Estimates, from a fitted model

For each compound: ML-estimated total thermal conductivity [W/(m K)]; ML-estimated melting point [kelvin]; ML-estimated Debye temperature [kelvin]
LiGd(WO4)2 = 3.0, 1507, 340
LuYbO3 = 4.2, 2633, 390
Ba0.5Cu0.5O (space group Fm-3m) = 2.7, 1626, 338
ErFe2P3O11 = 2.6, 1411, 502
CsGdTi2O6 = 1.7, 1776, 433
Al7BSb3As5 = 7.8, 1364, 347
Li0.94K0.06F = 6.5, 1029, 648
Cd2Si (space group Fm-3m) = 10, 859, 271
ZrAlSi = 25, 1911, 499
Ge0.17Sn0.83Se = 0.78, 896, 188
Ag2P4Cd3O14 = 1.8, 1204, 361
NdYbS3 = 1.4, 1824, 273
HoBiO3 (space group Pnma) = 1.4, 1732, 299
Ca0.9Ba0.1Te = 3.2, 2007, 234
In(OH)3 = 3.8, 888, 407
ZnCaAl4O8 = 4.1, 1986, 563
Re3As4 (space group C2/m) = 10, 1711, 342
Ce3Si2Se8Br = 0.78, 1459, 216
CsBiTe2 = 0.57, 1031, 145
RbCl0.95I0.05 = 2.1, 961, 162
CdCr2Te4 = 2.2, 1277, 189
Cs2Bi2Rh2S2O5 = 1.1, 1182, 209
Rb9CoTe6 = 0.67, 966, 125
Mo2WBi4As2O18 = 1.3, 1090, 285
C8SeOF8 = 1.5, 429, 201
Rb2YLuF8 = 2.0, 1276, 285
Ni2.68Fe0.5Si0.5P0.32 = 14, 1431, 404
Al0.8B0.2N = 13, 2114, 955
ZrAs1.8P0.2 = 4.6, 1729, 394
Tl1.8Na0.2Se = 0.38, 776, 109
RbBaF3 = 1.9, 1299, 245
CdSnPAs = 4.5, 984, 246